Machine-learning estimates for known or invented materials.

We ran ML-DFT-r2SCAN on rhombohedral Ca4YRh2Sb (R-3m) and found that its predicted band gap is 0.0 eV.